Output of a DFT surrogate for real and hypothetical materials (not simulated directly)

## bilayer of TaCoTe3
ML-r²SCAN+rVV10 results
remark: this method failed a lab check
work of separation W_sep: 0.339 J m⁻²

## non-crystalline As39Se35S26
ML-HSE results
remark: a learned potential made the glass
predicted band gap (tail states excluded): 2.38 eV

## MoPtRhZr (F-43m)
ML-r²SCAN results
plasma frequency: 5.15 eV

## ordered MgSe0.75S0.25 (P-43m), neutral V_S, S-rich
ML-r²SCAN results
defect formation energy: 4.92 eV

## Cl2K2N2O6Pb (I41/amd)
ML-r²SCAN results
static ε_r: 14.0

## CsCuKO4P (P212121)
ML-r²SCAN results
remark: without LO-TO splitting
highest-frequency Γ mode without LO–TO splitting: 1093 cm⁻¹

## O8V3Zn2 (P1)
ML-r²SCAN+U results
effective mass (holes): 5.6 m0

## SiO2/HfO2 (amorphous, oxide dipole layer with Rb/Ge = 75/25)
ML-r²SCAN results
remark: a learned potential made the glass; this method failed a lab check; the HfO2 is largely crystalline
change in threshold voltage: -1.631 V

## AgAs7Ba8Cu3O32S (Pm)
ML-r²SCAN+U results
bulk modulus B_0: 54 GPa

## Sr8AlIn3GaN3 (C2)
ML-r²SCAN results
formation energy from the elements: -0.65 eV per atom

## Zr3SnO8 (P1)
ML-r²SCAN0 results
remark: without LO-TO splitting
highest-frequency Γ mode without LO–TO splitting: 770 cm⁻¹

## B2NbPt (Pnma)
ML-r²SCAN results
shear modulus: 126 GPa

## (100)-oriented Ag6Fe2S8Sn surface (P-4m2), from the bulk band edges
ML-HSE results
valence band maximum below the vacuum level: 6.43 eV

## LaMg2(100) contact to ZrSe3(101)
ML-r²SCAN+rVV10 with HSE06 band edges results
remark: this method failed a lab check
n-type barrier height: 0.25 eV

## BiHo3S6 (Ia-3)
ML-HSE results
electronic dielectric constant: 6.39

## YScO3/BiScO3 heterojunction, (001) orientation, at the in-plane lattice constant of KTa0.25Nb0.75O3
an ML model of a dielectric-dependent hybrid + SOC results
remark: this method failed a lab check
VBO (YScO3 − BiScO3): -0.91 eV